Estimates for ideal, clean interfaces

compound; functional; remark; result
HfIr3(100) on a Ti2O(0001) substrate; ML-predicted r²SCAN+rVV10; -; work of interfacial separation 6.89 J/m2
TiAl(101) on a CuInS2(110) substrate; ML-predicted r²SCAN+rVV10; this method failed a lab check: work of separation; work of interfacial separation 2.05 J/m2
ScPd3(100) on a CaMg2Sb2(0001) substrate; ML-predicted r²SCAN+rVV10; this method failed a lab check: work of separation; work of interfacial separation 1.93 J/m2
Cmcm Nb2B3(010) on P42/m PdS(110); ML-predicted r²SCAN+rVV10; this method failed a lab check: work of separation; work of interfacial separation 2.84 J/m2
MgCu2(110) on an OsSi(100) substrate; ML-predicted r²SCAN+rVV10; this method failed a lab check: work of separation; work of interfacial separation 3.66 J/m2
TiN(001) on a HfGeO4(001) substrate; ML-predicted r²SCAN+rVV10; this method failed a lab check: a work of adhesion's change between two substrates; work of separation (WoS) 1.31 J/m2
P-3m1 SiTe2(0001) on I4/mmm MoSi2(101); ML-predicted r²SCAN+rVV10; -; work of interfacial separation 1.15 J/m2
C2/m Ta2Te3(20-1) on P6422 TaSi2(10-11); ML-predicted r²SCAN+rVV10; -; work of interfacial separation 0.78 J/m2
Ti3O(0001) on an YPt3(111) substrate; ML-predicted r²SCAN+rVV10; -; work of interfacial separation 5.19 J/m2
Ni3Se2(01-12) on a V8N(110) substrate; ML-predicted r²SCAN+rVV10; -; work of interfacial separation 4.05 J/m2
P63/mmc Cd(0001) on Pnnm PtO2(100); ML-predicted r²SCAN+rVV10; this method failed a lab check: work of separation; work of interfacial separation 2.42 J/m2
Pd(100) on a PdAs2(110) substrate; ML-predicted r²SCAN+rVV10; -; work of interfacial separation 3.09 J/m2